Estimated by a model fitted to DFT

* gallium arsenide, defect pair of chlorine at the arsenic position and fluorine in an interstitial position (Cl_{As}–F_{i}): ML-estimated HSE06 association energy for (Cl_{As}-F_{i})^{+} formed from Cl_{As}^{2+} + F_{i}^{-} (energy released on pairing) 1.15 eV
* C (space group Fd-3m), Sn on C's site next to interstitial Co: ML-predicted HSE06 association energy for neutral defects (energy released on pairing) 0.3 eV
* β-gallium oxide (space group C2/m), defect pair of magnesium at the gallium position and manganese at the gallium position (MgGa–MnGa): ML-predicted HSE06 association energy for Fermi level at the conduction band minimum (energy released on pairing) -0.47 eV
* InGaZnO4 (space group P2/m), Al on Zn's site next to B on In's site, an ordered alloy: ML-estimated HSE06 association energy for neutral defects (energy released on pairing) 0.13 eV